A fitted model's guesses for real and hypothetical materials (not simulated directly).

Task: estimate the ML-DFT-r2SCAN result for crystalline Ti3NbN4 on amorphous HfSiO4 (remark: a learned potential made the glass).
Answer: unrelaxed W_sep 1.0 J/m²

Task: estimate the ML-DFT-r2SCAN result for crystalline V3ZrC4/Al2O3 (remark: a learned potential made the glass).
Answer: unrelaxed W_sep 1.1 J/m²

Task: estimate the ML-DFT-r2SCAN result for crystalline Ti3Ir/HfO2 (remark: a learned potential made the glass).
Answer: unrelaxed W_sep 4.3 J/m²

Q: What does ML-DFT-r2SCAN give for crystalline Ir3Ru on amorphous ZrO2 (remark: a learned potential made the glass)?
A: The unrelaxed W_sep is 1.5 J/m².

Q: What does ML-DFT-r2SCAN give for crystalline TiZrC2/HfO2, interfacial oxygen 2 nm⁻² (remark: a learned potential made the glass)?
A: The unrelaxed W_sep is 3.9 J/m².

Q: What does ML-DFT-r2SCAN give for IrPt on amorphous HfO2 (remark: a learned potential made the glass)?
A: The unrelaxed W_sep is 1.6 J/m².

Task: estimate the ML-DFT-r2SCAN result for largely disordered Sc3Mo/HfO2 (remark: a learned potential made the glass).
Answer: unrelaxed W_sep 4.4 J/m²

Task: estimate the ML-DFT-r2SCAN result for YGa/ZrO2 (remark: a learned potential made the glass).
Answer: unrelaxed W_sep 3.5 J/m²